According to ML-r2SCAN+rVV10, ordered InSb<sub>0.5</sub>P<sub>0.5</sub> [R3m] has a density of 5.3 g/cm³.
At the ML-r²SCAN level, Sc<sub>2</sub>Mg<sub>10</sub>Hf<sub>3</sub>O<sub>19</sub> [R3m] shows a hole polaron binding of 426 meV.
At the ML-r2SCAN with HSE06 band edges level, H in an interstitial position in ordered Mg<sub>0.125</sub>Zn<sub>0.875</sub>O [P3m1] (in the growth that favours it most) (remark: further charges may be stable) shows a formation energy with Fermi level at valence band top (charge +1) of -0.8 eV.
According to ML-r2SCAN+rVV10, Nb<sub>2</sub>Ta<sub>2</sub>CeK<sub>14</sub>Se<sub>19</sub> [P-1] (at 300 K) has a lattice thermal conductivity (c) of 0.5 W/(m K).